Predictions of a model fitted to DFT for materials that may not exist.

When C11H18N4O2S2 (P-1) is calculated with ML-r²SCAN+rVV10, the hole eff. mass is 9 m_e.
When VH12C3NO4 (P-1) is calculated with ML-r2SCAN, the hole eff. mass is 16 m_e.
When Ga3SbAs2 (C2) is calculated with ML-r²SCAN+rVV10, the hole eff. mass is 0.32 m_e.
We ran ML-r²SCAN+rVV10 on CdH28N4O8P26 (P-1) and found that its hole eff. mass is 7 m_e.
We ran ML-r²SCAN+rVV10 on LaSb3Sr3 (Cc) and found that its hole eff. mass is 0.4 m_e.
We ran ML-r²SCAN+rVV10 on CdMgSb4 (F222) and found that its hole eff. mass is 0.5 m_e.
We ran ML-r2SCAN on RbNaAc2O4 (Cmcm) and found that its hole eff. mass is 4 m_e.
We ran ML-r2SCAN on O2S2SnSr2 (Cm) and found that its hole eff. mass is 1.2 m_e.
We ran ML-r2SCAN on K2U2O7 (R3) and found that its hole eff. mass is 4 m_e.
When Ba3Cu2Li2Mo2O13Zn (P21/c) is calculated with ML-r²SCAN+U, the hole eff. mass is 10 m_e.
We ran ML-r2SCAN on GdO3Zr (C2) and found that its hole eff. mass is 4 m_e.
We ran ML-r2SCAN on AcHSe (P-6m2) and found that its hole eff. mass is 0.8 m_e.